# Approximate values from a learned model for real and hypothetical materials (not first-principles results)

ML-r2SCAN with HSE06 band edges run on film of MgPd on O-terminated diamond (111) (remark: this method failed a lab check) finished: Ec − EF at the interface = 4.3 eV
ML-r2SCAN with HSE06 band edges run on film of Ti3Ir on GaN (000-1) (remark: this method failed a lab check) finished: Ec − EF at the interface = 0.8 eV
ML-r2SCAN with HSE06 band edges run on film of LaCu2 on CdSe (10-10) (remark: this method failed a lab check) finished: Ec − EF at the interface = -0.4 eV
ML-r2SCAN with HSE06 band edges run on film of TiPt8 on 6H-SiC (0001) (remark: this method failed a lab check) finished: Ec − EF at the interface = 1.7 eV
ML-r2SCAN with HSE06 band edges run on AuAl2 on GaN(0001) (remark: this method failed a lab check) finished: Ec − EF at the interface = 0.5 eV
ML-r2SCAN with HSE06 band edges run on film of VB2 on InAlP2 (001) (remark: this method failed a lab check) finished: Ec − EF at the interface = 1.0 eV
ML-r2SCAN with HSE06 band edges run on film of V3Si on diamond (001) (remark: this method failed a lab check) finished: Ec − EF at the interface = 3.7 eV
ML-r2SCAN with HSE06 band edges run on film of V3Rh on BAs (001) (remark: this method failed a lab check) finished: Ec − EF at the interface = 1.2 eV
ML-r2SCAN with HSE06 band edges run on film of Ta2Ni on Ge (110) (remark: this method failed a lab check) finished: Ec − EF at the interface = 0.6 eV
ML-r2SCAN with HSE06 band edges run on MgIr2 on CdTe(001) (remark: this method failed a lab check) finished: Ec − EF at the interface = 0.3 eV
ML-r2SCAN with HSE06 band edges run on film of Y on diamond (110) (remark: this method failed a lab check) finished: Ec − EF at the interface = 4.2 eV
ML-r2SCAN with HSE06 band edges run on film of Ti3SiC2 on GaAs (110) (remark: this method failed a lab check) finished: Ec − EF at the interface = 0.4 eV
ML-r2SCAN with HSE06 band edges run on film of Pt3Ga on GaAs (001) (remark: this method failed a lab check) finished: Ec − EF at the interface = 0.7 eV
ML-r2SCAN with HSE06 band edges run on film of ErH2 on Si (001), with Al segregation (remark: this method failed a lab check; 4f levels left out) finished: Ec − EF at the interface = 0.2 eV
ML-r2SCAN with HSE06 band edges run on RhO2 on Si(111), with segregated As (remark: this method failed a lab check) finished: Ec − EF at the interface = 0.4 eV
ML-r2SCAN with HSE06 band edges run on film of Zr2Ag on c-BN (001) (remark: this method failed a lab check) finished: Ec − EF at the interface = 3.1 eV